1. tetragonal CuAu(101)/trigonal BiVO4(0001) Schottky contact: ML-r2SCAN+rVV10 with HSE06 band edges (remark: this method failed a lab check) electron injection barrier 0.75 eV
2. fcc Pb(110)/HfSiTe4(010) [Cmc21] Schottky contact: ML-r2SCAN+rVV10 with HSE06 band edges (remark: this method failed a lab check) electron injection barrier 0.40 eV